According to ML-r²SCAN+rVV10, the (010) surface plane of Lu2AgKTe4 (space group Cmcm) has a surface energy of 0.4 J m⁻².
At the ML-r²SCAN and r²SCAN+rVV10 level, AgCsS4 (space group P212121) shows a static relative permittivity of 7.
At the ML-r2SCAN meta-GGA level, V3GaO9 (space group C2/c) shows an electronic part of the relative permittivity at the r²SCAN level of 3.8.
According to ML-r2SCAN meta-GGA, a neutral B vacancy in Ni3Ta7B20 (space group Cmm2) (B-rich) has an E_form of -0.2 eV.
According to ML-r2SCAN meta-GGA, PtNi2Co2 (space group C2/m) has a B_0 of 221 GPa.
At the ML-r²SCAN+U level, Mn5Li4O10 (space group C2/m) shows a formation energy from the elements of -2.1 eV per atom.
At the ML-r²SCAN with HSE06 band edges level, purple plague in contact with aluminum nitride (000-1) (remark: this method failed a lab check) shows a Schottky barrier Φ_n of 2.4 eV.
According to ML-r²SCAN+U and HSE06, MoLaSr2O6 (space group C2/m) has a static relative permittivity of 34.